Surrogate-model predictions

compound, method, remark, interfacial work of separation [J m⁻²]
Ti(0001) with a TaP(103) overlayer, ML-estimated r2SCAN+rVV10, -, 4.3
Im-3m V(110) on P21/c Co2Al9(011), ML-estimated r2SCAN+rVV10, -, 3.98
V3B2(110) with a PdTe(10-10) overlayer, ML-estimated r2SCAN+rVV10, -, 3.39
Gd2Ti2O7(110) with a Sr2SnS4(010) overlayer, ML-estimated r2SCAN+rVV10, -, 1.02
ZnCl2(010) with a Cu2CdSnTe4(001) overlayer, ML-estimated r2SCAN+rVV10, -, 0.53
BeSe(110) with a tetragonal YSi2(001) overlayer, ML-estimated r2SCAN+rVV10, this method failed a lab check: work of separation, 0.34
Ti3O(0001) with a Ta3AlC2(0001) overlayer, ML-estimated r2SCAN+rVV10, -, 5.64
Pca21 HfO2(110) on Pm-3m K3AuO(110), ML-estimated r2SCAN+rVV10, -, 0.81
MgAl2C2(0001) with a ZrSiO4(100) overlayer, ML-estimated r2SCAN+rVV10, -, 1.3
Ba3V2O8(0001) with a SrCl2(111) overlayer, ML-estimated r2SCAN+rVV10, -, 0.24
LaCuO2(01-12) with a CuInTe2(001) overlayer, ML-estimated r2SCAN+rVV10, -, 0.47
HoMg(100) with a ScB2(0001) overlayer, ML-estimated r2SCAN+rVV10, -, 4.34
ScNiBi(110) with a ZrW2(110) overlayer, ML-estimated r2SCAN+rVV10, this method failed a lab check: work of separation, 3.24
K2PtS2(011) with an Al(100) overlayer, ML-estimated r2SCAN+rVV10, this method failed a lab check: work of separation, 0.41
F-43m SiC(110) on I41/amd Mg2NF(001), ML-estimated r2SCAN+rVV10, -, 2.17
TiIr3(100) with a Cu(110) overlayer, ML-estimated r2SCAN+rVV10, -, 3.94